Values estimated by a neural network (not simulated directly).

Compound, Symmetry, System, Theory, Remark, Result
KTa0.75Nb0.25O3/KNbO3 on LaScO3(001), -, -, an ML model of a dielectric-dependent hybrid + spin-orbit coupling, this method failed a lab check, ΔEv (KTa0.75Nb0.25O3 relative to KNbO3) -0.13 eV
film of P-421m AgYTe2(101) on R-3m RbTbS2(10-11), -, -, ML-r²SCAN+rVV10, this method failed a lab check, ideal work of separation (W_sep) 0.57 J/m2
P4/nmm NdSF(001)/Fd-3m Ge(111) heterojunction, -, -, ML-r²SCAN+rVV10 with HSE06 band edges, 4f levels left out, ΔEv (NdSF relative to Ge) -2.30 eV
ScPd4, Cmce, (001)-oriented surface, ML-r²SCAN+rVV10, -, E_vac − EF 4.78 eV